Approximate values from a learned model

Task: estimate the ML-r2SCAN result for melt-quenched amorphous 39.3Y2O3·31.6Al2O3·29.1SiO2 (remark: a learned potential made the glass).
Answer: low-frequency dielectric constant 12.1

Task: estimate the ML-r2SCAN result for amorphous W52Hf33Na15 oxynitride with 22% N (remark: a learned potential made the glass).
Answer: low-frequency dielectric constant 14.6

Task: estimate the ML-r2SCAN result for amorphous Hf64La20Al16 oxide (remark: a learned potential made the glass).
Answer: low-frequency dielectric constant 18.9

Task: estimate the ML-r2SCAN result for melt-quenched amorphous 41.8Ta2O5·58.2SrO (remark: a learned potential made the glass).
Answer: low-frequency dielectric constant 14.7

Task: estimate the ML-r2SCAN result for amorphous Si49Y27Ti24 oxide (remark: a learned potential made the glass).
Answer: low-frequency dielectric constant 11.0

Q: What does ML-r2SCAN give for melt-quenched amorphous (SnO2)0.74(GeO2)0.2(ZrO2)0.06 (remark: a learned potential made the glass)?
A: The low-frequency dielectric constant is 13.9.

Task: estimate the ML-r2SCAN result for melt-quenched amorphous (ZrO2)0.44(SiO2)0.31(HfO2)0.16(TiO2)0.09 (remark: a learned potential made the glass).
Answer: low-frequency dielectric constant 14.5

Task: estimate the ML-r2SCAN result for amorphous Si59Sr22Co13Fe6 oxide (remark: a learned potential made the glass).
Answer: low-frequency dielectric constant 7.43